Estimates, from a fitted model

The ML-estimated dielectric constant ε_∞ of BaLi4P2 is 6.4.
The material of interest, Ba5Yb2Sb9, has an ML-estimated melting point of 975 K.
Nb3RhS6 has an ML-estimated transverse velocity of 3400 m/s.
// K7Ga3As6: ML-estimated volume per atom is 29.4 Å³/atom
The ML-estimated mean atomic volume of MnAl12 is on the order of 16.3 Å³.
Here we consider Ti9Rh, which has an ML-estimated formation enthalpy of -0.08 eV/atom.
This thesis concerns Li0.5K0.5S, which has an ML-estimated band gap of 2.5 eV.
<!-- La1.52Bi0.48S3 ML-estimated smallest direct gap: 1.90 eV -->
Example 2.3. Cu0.13Zn0.87O has an ML-estimated static dielectric constant of 10.5.
Moreover, BaGa2Te4 has an ML-estimated band gap of 1.53 electron volts.
The room-temperature ML-estimated thermal conductivity in Sr2Te6Pd3 is 4.20 W/(m K).
We note that CdAl2GeS6 has an ML-estimated CTE of 7.3 ×10⁻⁶ K⁻¹.
Summary
Pb2Bi2O5
ML-estimated E_g: 1.85 eV
The tabulated ML-estimated elastic constant C44 of Tl3NaIn2O8 is 23.9 GPa.
The room-temperature ML-estimated energy gap for LaTl6BI2O11 is approximately 3.07 eV.
Ho3SbS7 is associated with an ML-estimated linear thermal expansivity of 14 10⁻⁶/K.